Estimates, from a fitted model

Columns: ML-estimated lattice thermal conductivity κ_L [W/(m K)]; ML-estimated Debye temperature Θ_D [K]; ML-estimated bulk modulus B [gigapascals]; ML-estimated thermal conductivity k [W/(m K)]; ML-estimated point of fusion [K]
SbGeBi3Se7 = 0.61 182 44.8 0.62 904
La0.89Fe3.76Hf0.24Sb12.02 = 1.36 305 91 1.6 1241
Ca3SiP3 (space group No. 14) = 2.69 418 59 2.6 1654
cobalt tin telluride Co4Sn3Te (space group No. 6) = 2.99 319 127 9 1315
lanthanum titanium iron antimonide La0.6675Ti0.2225Fe4Sb12.02 = 1.34 307 91 1.7 1180
Nb0.8Co0.4Ni0.6Sb = 3.23 310 136 4.2 1461
Sr5In2Bi6 (space group Pbam) = 0.70 149 34.8 3.4 1069
manganese palladium antimonide Mn3Pd20Sb6 = 1.22 220 140 15 1328